Machine-learning estimates, not calculations

When interstitial F next to interstitial Li in monoclinic HfO2 in P21/c is calculated with surrogate hybrid DFT (HSE06) (remark: shallow levels aren't counted), the transition level above valence band (+1/0) is 1.04 eV.